Surrogate-model predictions

crystal	theory	remark	work of separation [J m⁻²]
monoclinic Gd3BiO3(20-1) on top of rhombohedral RbErO2(0001)	surrogate r²SCAN+rVV10	-	0.54
body-centered tetragonal indium(110) on top of rhombohedral PdCoO2(01-15)	surrogate r²SCAN+rVV10	-	2.58
I-42m V3S(101) on Pnma Ni2Ge(001)	surrogate r²SCAN+rVV10	-	3.65
chromium(110) bonded to graphite-type carbon(0001)	surrogate r²SCAN+rVV10	this method failed its lab check	1.14
I4/mcm Ta2Ni(211) on P-3m1 Ag2F(01-11)	surrogate r²SCAN+rVV10	-	3.21
Fm-3m Fe3Al(100) on Fm-3m BaS(100)	surrogate r²SCAN+rVV10	this method failed a lab check: work of separation	0.97
orthorhombic trinickel boride (010) on top of CrB-type tantalum monoboride (001)	surrogate r²SCAN+rVV10	-	6.05
hexagonal LaZn5(0001) on top of cubic nickel monoaluminide (111)	surrogate r²SCAN+rVV10	-	3.23
Td-WTe2(001) on top of indium monoselenide (0001) (P63/mmc)	surrogate r²SCAN+rVV10	this method failed a lab check: work of separation	0.26
monoclinic Pd5B2(100) on top of fcc aluminum(111)	surrogate r²SCAN+rVV10	-	3.86
Pm-3m YbHg(100) on Pnma PdSi(011)	surrogate r²SCAN+rVV10	-	2.8
rutile iridium oxide (110) on top of tetragonal cobalt distannide (110)	surrogate r²SCAN+rVV10	-	2.27
trigonal titanium ditelluride (0001) on top of thortveitite-type indium disilicate (110)	surrogate r²SCAN+rVV10	this method failed a lab check: work of separation	0.41
fcc cobalt(100) on top of cubic Pd16S7(110)	surrogate r²SCAN+rVV10	-	3.05
tetragonal scandium vanadate (100) on top of trigonal praseodymium(III) oxide (01-11)	surrogate r²SCAN+rVV10	-	1.34
titanium disilicide (111) (Fddd) on top of orthorhombic BaB2Se6(001)	surrogate r²SCAN+rVV10	this method failed a lab check: work of separation	0.44